Estimated by a model fitted to DFT

At the ML-estimated r2SCAN level, Ni_Co + V_Co complex in fluorite-type CoSi2 shows an activation energy for migration of 2.6 eV.
At the ML-predicted r2SCAN level, interstitial Co diffusion in AlAs (space group F-43m) (zinc-blende, charge +1) shows an energy barrier for diffusion (excluding formation) of 0.61 eV.
According to ML-predicted r2SCAN, diffusing C interstitials carrying total charge +2 in orthorhombic Si2N2O has a migration enthalpy of 1.43 eV.
According to ML-predicted r2SCAN, the +3 state of interstitially diffusing Ga in orthorhombic YF3 has a migration energy of 1.63 eV.
At the ML-r2SCAN level, interstitial Mn in charge state +4 in Y2O3 (bixbyite) shows a diffusion barrier of 1.65 eV.
At the ML-predicted HSE06 level, interstitially diffusing Br in charge state -1 in ZrSiO4 (zircon-type) shows a migration barrier of 0.14 eV.
According to estimated r2SCAN, the 0 state of S_i in hafnon, HfSiO4 has a diffusion barrier of 0.55 eV.
According to surrogate HSE06, Ag_C + V_C complex carrying total charge -1 in C (diamond-cubic) has a migration enthalpy of 9.69 eV.